Estimates for ideal, clean interfaces

the cubic Au(110)/orthorhombic YGe3(010) interface was studied in ML-estimated r2SCAN+rVV10, where its work of separation W_sep equals 3.11 J m⁻². Within ML-estimated r2SCAN+rVV10, Pnma IrSi(010) on Fd-3m Bi2Ru2O7(111) is found to have a work of separation W_sep of 2.75 J m⁻². the hexagonal Ho(10-10)/monoclinic LuNbO4(010) interface was studied in ML-estimated r2SCAN+rVV10 (remark: this method failed a lab check: work of separation), where its work of separation W_sep equals 1.63 J m⁻². Cd(0001) on B-ended W2B(001) (CuAl2 structure) was studied in ML-estimated r2SCAN+rVV10 (remark: this method has passed no lab check, and failed one on pairs that react), where its work of separation W_sep equals 1.73 J m⁻². P42/mmc PtS(100) on Fm-3m Rb2PtCl6(111) was studied in ML-estimated r2SCAN+rVV10, where its work of separation W_sep equals 0.75 J m⁻². the orthorhombic SrSn(111)/orthorhombic BaPd(010) interface was studied in ML-estimated r2SCAN+rVV10, where its work of separation W_sep equals 0.79 J m⁻². Within ML-estimated r2SCAN+rVV10, Fm-3m Pt(100) on R-3m NaHF2(01-12) (remark: this method failed a lab check: work of separation) is found to have a work of separation W_sep of 0.43 J m⁻². the orthorhombic CaTiO3(010)/tetragonal CaMoO4(001) interface was studied in ML-estimated r2SCAN+rVV10, where its work of separation W_sep equals 1.42 J m⁻².